Machine-learning estimates, not calculations

[ML-predicted r2SCAN+rVV10] YH2(110) (Fm-3m) deposited on BaMoO4(101) (I4_1/a) (remark: this method failed a lab check: work of separation): separation work = 1.26 J/m^2
[ML-predicted r2SCAN+rVV10] Nd(0001) (P6_3/mmc) deposited on ZrTe3(001) (P2_1/m): separation work = 1.83 J/m^2
[ML-predicted r2SCAN+rVV10] SrGeTeO6(0001) (P312) deposited on ZnGeO3(0001) (R-3): separation work = 1.06 J/m^2
[ML-predicted r2SCAN+rVV10] CsPbCl3(100) (Pm-3m) deposited on BAs(110) (F-43m): separation work = 0.41 J/m^2
[ML-predicted r2SCAN+rVV10] Ti5Se4(100) (I4/m) deposited on SrPd5(11-21) (P6/mmm): separation work = 1.9 J/m^2
[ML-predicted r2SCAN+rVV10] Cu2HgSiTe4(001) (I-42m) deposited on CaTe(100) (Fm-3m): separation work = 0.61 J/m^2
[ML-predicted r2SCAN+rVV10] Y2C(0001) (R-3m) deposited on Zr3O(0001) (R-3c): separation work = 2.48 J/m^2
[ML-predicted r2SCAN+rVV10] NaF(100) (Fm-3m) deposited on Cs2SnCl6(100) (Fm-3m): separation work = 0.17 J/m^2
[ML-predicted r2SCAN+rVV10] Ru(10-11) (P6_3/mmc) deposited on Nb3Ge(100) (Pm-3n): separation work = 5.09 J/m^2
[ML-predicted r2SCAN+rVV10] C2/c Pd5B2(100) on Fm-3m Yb(111): separation work = 3.11 J/m^2
[ML-predicted r2SCAN+rVV10] Rh(001)/OsB2(110) (ruthenium diboride type) stack (remark: this method has passed no lab check, and failed one on pairs that react): ideal work of separation (W_sep) = 4.81 J/m^2
[ML-predicted r2SCAN+rVV10] Ta2C(01-11) (P-3m1) deposited on GdScO3(001) (Pnma) (remark: this method failed a lab check: work of separation): separation work = 2.22 J/m^2